Machine-learning estimates, not calculations

Pm-3m YbIn(110) on P63/mmc TlInS2(10-12) | ML-predicted r2SCAN+rVV10 (remark: this method failed a lab check: work of separation) | W_sep 1.3 J m-2